# Neural-network predictions for possibly hypothetical materials

At the ML-r²SCAN level, a single Mg ↔ Cu site swap in Mg4Zr2TiCuPt16 (P3m1) (charge: 0) shows a close anti-site pair energy of -0.11 eV.

At the ML-r²SCAN level, a single Au ↔ In site swap in Mg6AuIn2 (P-62m) (charge: 0) shows a close anti-site pair energy of 0.35 eV.

According to ML-r²SCAN, a single Ni ↔ W site swap in WNi2B4 (Immm) (charge: 0) has a close anti-site pair energy of 1.91 eV.

According to ML-r²SCAN, Ba and Sr on each other's sites in Sr5BaO6 (C2/m) (charge: 0) has a close anti-site pair energy of 0.07 eV.

According to ML-r²SCAN, a single Sc ↔ Ta site swap in Sc2Ta3Cr3CoB2 (P-1) (charge: 0) has a close anti-site pair energy of 0.38 eV.

According to ML-r2SCAN+U, a single Co ↔ Pd site swap in BaCo4PdO8 (Immm) (charge: 0) has a close anti-site pair energy of 0.34 eV.

At the ML-r²SCAN level, a single Pt ↔ Co site swap in CoNiPt4 (P3m1) (charge: 0) shows a close anti-site pair energy of 0.11 eV.

According to ML-r²SCAN, a single Ir ↔ Ga site swap in Hf3Ga6GeIr3Rh4 (P-62c) (charge: 0) has a close anti-site pair energy of 1.19 eV.

At the ML-r2SCAN+rVV10 level, a single Te ↔ Sc site swap in ScTe3 (Cmcm) (charge: 0) shows a close anti-site pair energy of 1.86 eV.

According to ML-r2SCAN+rVV10, Sb and Cd on each other's sites in CdSbAs (C2) (charge: 0) has a close anti-site pair energy of 1.42 eV.

At the ML-r²SCAN level, a single Bi ↔ Na site swap in NaBiF4 (I41/a) (charge: 0) shows a close anti-site pair energy of 1.13 eV.

According to ML-r²SCAN, a single Sn ↔ Sb site swap in La8Sn3Sb3 (C2) (charge: 0) has a close anti-site pair energy of 0.12 eV.

According to ML-r²SCAN, a single B ↔ W site swap in W2MnCoB2 (Pmc21) (charge: 0) has a close anti-site pair energy of 4.93 eV.

According to ML-r²SCAN, a single Ru ↔ Ir site swap in Ru2IrO6 (Pc) (charge: 0) has a close anti-site pair energy of -0.08 eV.

At the ML-r2SCAN+rVV10 level, Ge and W on each other's sites in WGeSe4 (Cmm2) (charge: 0) shows a close anti-site pair energy of 1.98 eV.

According to ML-r2SCAN+U, Ge and Fe on each other's sites in Fe2GeO5 (Fddd) (charge: 0) has a close anti-site pair energy of 1.21 eV.